Machine-learning estimates, not calculations

We ran ML-HSE06 on Al on Si's site next to Sr on Si's site in 4H-SiC (space group P63mc) and found that its binding energy (positive if they attract) (Fermi level at the valence band's top) is 0.67 eV.
We ran ML-HSE06 on a N_i interstitial beside a Be_Al substitution in wurtzite AlN and found that its binding energy (positive if they attract) (Be_Al(-1) + N_i(0) → Be_Al–N_i(-1)) is 0.94 eV.
When mobile interstitial Al, q = +3 in SrTiO3 (tetragonal) is calculated with ML-HSE06, the rate-limiting migration barrier is 0.93 eV.
When Ag on Si's site next to F on N's site in Si2N2O (space group Cmc21) is calculated with ML-predicted HSE06 (remark: shallow levels aren't counted), the ε(-1/-2) above the valence band maximum is 3.69 eV.
When the 1NN complex of one S atom in place of a host As atom with a single Cr interstitial in zinc-blende GaAs is calculated with surrogate HSE06, the binding energy (positive if they attract) (between neutral defects) is 0.35 eV.
When a single Si atom replacing O paired with Be occupying one Hf site at nearest-neighbour distance in polar orthorhombic HfO2 is calculated with surrogate HSE06, the E_B (neutral) is 6.3 eV.
When a complex of potassium replacing a calcium atom and selenium replacing a fluorine atom in fluorite CaF2 is calculated with ML-estimated HSE06 (remark: shallow levels aren't counted), the transition level below conduction band (+2/+1) is 7.08 eV.
When Nb on Zr's site next to Ta on Zr's site in m-ZrO2 is calculated with ML-estimated HSE06 (remark: shallow levels aren't counted), the transition level above valence band (+2/+1) is 3.63 eV.